Machine-learning estimates, not calculations

formula & symmetry & system & theory & result \\
\hline
beta-Si$_3$N$_4$ & - & V$_{\mathrm{N}}$-Sr$_{\mathrm{Si}}$ complex & estimated HSE06 & pairing energy (energy released on pairing) for (Sr$_{\mathrm{Si}}$-V$_{\mathrm{N}}$)$^{••}$ formed from Sr$_{\mathrm{Si}}^{•}$ + V$_{\mathrm{N}}^{•}$ 3.88 eV \\
InGaZnO4 & P2/m & Mg on Zn's site next to interstitial N, an ordered alloy & ML-HSE06 & pairing energy (energy released on pairing) for (Mg$_{\mathrm{Zn}}$-N$_{\mathrm{i}}$)$^{••}$ formed from Mg$_{\mathrm{Zn}}^{×}$ + N$_{\mathrm{i}}^{••}$ 0 eV \\
rhombohedral LaAlO$_3$ & R-3c, No. 167 & Zr$_{\mathrm{La}}$-S$_{\mathrm{O}}$ complex & ML-predicted HSE06 & pairing energy (energy released on pairing) for n-type limit, E$_F$ = E$_c$ 0.47 eV \\
wurtzite GaN & P6$_3$mc, No. 186 & H$_{\mathrm{i}}$-Cl$_{\mathrm{N}}$ complex & ML-estimated HSE06 & pairing energy (energy released on pairing) for n-type limit, E$_F$ = E$_c$ 1.4 eV \\
diamond cubic Si & - & Cu$_{\mathrm{i}}$-N$_{\mathrm{Si}}$ complex & estimated HSE06 & pairing energy (energy released on pairing) for n-type limit, E$_F$ = E$_c$ 1.4 eV \\
rutile SnO$_2$ & P4$_2$/mnm, No. 136 & Zn$_{\mathrm{Sn}}$-P$_{\mathrm{O}}$ complex & surrogate HSE06 & pairing energy (energy released on pairing) for (P$_{\mathrm{O}}$-Zn$_{\mathrm{Sn}}$)$^{•}$ formed from P$_{\mathrm{O}}^{•••}$ + Zn$_{\mathrm{Sn}}$′′ 4.07 eV \\
diamond (C) & - & O$_{\mathrm{i}}$-Cl$_{\mathrm{i}}$ complex & estimated HSE06 & pairing energy (energy released on pairing) for neutral pair from neutral constituents 2.21 eV \\
wurtzite AlN & P6$_3$mc, No. 186 & Sn$_{\mathrm{Al}}$-Be$_{\mathrm{Al}}$ complex & ML-predicted HSE06 & pairing energy (energy released on pairing) for (Be$_{\mathrm{Al}}$-Sn$_{\mathrm{Al}}$)$^{•}$ formed from Be$_{\mathrm{Al}}^{×}$ + Sn$_{\mathrm{Al}}^{•}$ 0.14 eV \\
h-BN & P6$_3$/mmc, No. 194 & F$_{\mathrm{i}}$-B$_{\mathrm{N}}$ complex & ML-estimated HSE06 & pairing energy (energy released on pairing) for (B$_{\mathrm{N}}$-F$_{\mathrm{i}}$)$^{•}$ formed from B$_{\mathrm{N}}^{×}$ + F$_{\mathrm{i}}^{•}$ 3.08 eV \\
4H-SiC & P63mc & Br on Si's site next to La on C's site & estimated HSE06 & pairing energy (energy released on pairing) for neutral pair from neutral constituents 2.6 eV \\
ordered Hf$_{0.5}$Zr$_{0.5}$O$_2$ & Pc, No. 7 & Sr$_{\mathrm{Hf}}$-Ge$_{\mathrm{Hf}}$ complex, ordered arrangement of the alloy atoms & ML-estimated HSE06 & pairing energy (energy released on pairing) for neutral pair from neutral constituents 1.09 eV \\
beta-Ga2O3 & C2/m & Fe on Ga's site next to Fe on Ga's site & ML-predicted HSE06 & pairing energy (energy released on pairing) for (Fe$_{\mathrm{Ga}}$-Fe$_{\mathrm{Ga}}$)$^{•}$ formed from Fe$_{\mathrm{Ga}}^{×}$ + Fe$_{\mathrm{Ga}}^{•}$ 0.13 eV \\